ML estimates for possibly hypothetical materials (not calculations)

With ML-HSE06 hybrid DFT, we obtain for a N_{O} center in SmCdB5O10 [P21/c] (remark: further charges may be stable; 4f levels left out) a (0/1-) level relative to the valence band maximum of 2.11 eV.

Calculations on La0.5Bi0.5ScO3/CaZrO3 on PrScO3(001) with an ML model of a dielectric-dependent hybrid + SOC (remark: this method failed a lab check) yield a conduction band offset of CaZrO3 with respect to La0.5Bi0.5ScO3 of 1.10 eV.

Calculations on Zr40Ni60 glass with ML-r2SCAN meta-GGA (remark: a learned potential made the glass) yield a ρ of 7.87 g/cm^3.

Calculations on an Ac_{Si} center in Ac2Si2O7 [Fd-3m] with ML-r²SCAN with HSE06 band edges (remark: further charges may be stable) yield a (0/1-) level relative to the valence band maximum of 1.04 eV.

With ML-HSE06 hybrid DFT, we obtain for a Fe_{V} center in Ba2VN3 [Cmce] (remark: further charges may be stable) a (0/1-) level relative to the valence band maximum of 1.34 eV.

Calculations on Ra3MnO5 [I4/mcm] with ML-r²SCAN+U (remark: without LO-TO splitting) yield a highest optical phonon frequency at Γ of 735 1/cm.

With ML-r²SCAN+rVV10, we obtain for Au3La2PuSe6 [C2/m] an estimated bandgap energy of 0.85 eV.

Calculations on amorphous Ge28Si41Te27Se4 with ML-HSE06 hybrid DFT (remark: a learned potential made the glass) yield an estimated energy gap excluding band tails of 1.56 eV.

Calculations on a-Al2O3 with a crystalline Pd metal gate with ML-r2SCAN meta-GGA (remark: a learned potential made the glass) yield an unrelaxed work of separation of 0.98 J m⁻².

With ML-r2SCAN meta-GGA, we obtain for a Vac_{Ge}^0 center in TiGeO4 [Cmmm] (Ge-rich regime) a ΔE_f of 10.14 eV.

Calculations on HfTa2Sn3 [P-1] with ML-r2SCAN meta-GGA yield an ω_p of 2.90 eV.

Calculations on Mg4HgSe5 [R3m] with ML-r2SCAN meta-GGA yield a m_h* of 1.01 m_0.